Task: estimate the ML-r²SCAN, quasi-harmonic to first order result for ThCo2Ni3 (Cmmm).
Answer: αV/3 at 300 K (r2SCAN) 12.1 ×10⁻⁶ K⁻¹

Task: estimate the ML-HSE06 + SOC result for the AlAs0.3125P0.6875–Al0.75Ga0.25As0.5625P0.4375 heterointerface on a (001) GaP substrate (remark: this method failed a lab check).
Answer: VBO (AlAs0.3125P0.6875 − Al0.75Ga0.25As0.5625P0.4375) -0.32 eV

Q: What does ML-r²SCAN give for melt-quenched amorphous Sb0.58Se0.32S0.1 (remark: a learned potential made the glass)?
A: The low-frequency dielectric constant is 35.4.

Q: What does ML-r²SCAN+rVV10 give for triclinic C20H18At4N4O2 (P-1)?
A: The effective mass of a hole (m*h) is 4.0 mₑ.

Task: estimate the ML-r²SCAN+rVV10 with HSE06 band edges result for P63/mmc MoS2(0001) on P-3m1 CaZn2P2(0001).
Answer: VBO (MoS2 − CaZn2P2) -0.85 eV

Task: estimate the ML-r²SCAN result for triclinic Ga3SiSn2Ge8 (P-1).
Answer: effective mass of a hole (m*h) 0.321 mₑ

Task: estimate the ML-r²SCAN+rVV10 with HSE06 band edges result for the Nb_Mo defect in rhombohedral MoSe2 (R3m) (remark: further charges may be stable).
Answer: (0/+) donor level above the valence band 0.01 eV

Q: What does ML-HSE06 give for the monoclinic KCuPdSe5(10-1) surface (P21/m) (from the bulk band edges)?
A: The ionization potential is 5.04 eV.

Q: What does ML-r²SCAN give for monoclinic Ba2PtSn (P21/m)?
A: The free-carrier plasma frequency is 1.28 eV.

Task: estimate the ML-r²SCAN result for a dilute Mg solute in Cu (Fm-3m).
Answer: dissolution energy from the elemental solute 0.07 eV

Task: estimate the ML-r²SCAN+rVV10 result for melt-quenched amorphous Se0.36Ba0.28Ge0.19S0.17 (remark: a learned potential made the glass).
Answer: density (d) 4.75 g/cm^3

Q: What does ML-r²SCAN give for amorphous SiO2/HfO2 with a mixed-oxide dipole layer (75% Ti, 25% Nb) (remark: a learned potential made the glass; this method failed a lab check; the HfO2 is largely crystalline)?
A: The gate threshold voltage shift is -0.121 V.